Q: What does ML-r2SCAN+U shifted to the HSE06 gap give for Ga₂Cu₂O₇ (Cccm, #66)?
A: The n(0) is 2.6.

Task: estimate the ML-r2SCAN+rVV10 result for rock salt-structured TaC(110) with a Ta(110) overlayer (remark: this method failed a lab check).
Answer: angle of contact 36 °

Q: What does ML-r2SCAN+rVV10 give for Zr(0001) on LaB6(111) (calcium hexaboride structure) (remark: this method failed a lab check)?
A: The work of adhesion (limited to the metal's work of cohesion) is 3.2 J/m2.

Task: estimate the ML-r2SCAN+rVV10 result for W2Te2SeS (P-1).
Answer: elastic constant C33 50 GPa

Task: estimate the ML-r2SCAN + spin-orbit coupling result for Rb₂K₄Se₃Br₆Cl₁₂ (P-1, #2).
Answer: conduction band spin-splitting energy 0 meV

Task: estimate the ML-DFT (r2SCAN) result for Ga₃CuCa₃Ge₂ (P-3m1, #164).
Answer: imaginary part of the interband dielectric function at 2 eV 29

Q: What does ML-hybrid DFT (HSE06) give for Ir₂As₃Te (Cm, #8)?
A: The mass density is 11 g/cm^3.

Task: estimate the ML-DFT (r2SCAN) result for Pb₃O₃Cs₂Br₂ (C2/m, #12).
Answer: phonon free energy Fph(100 K) 18 meV per atom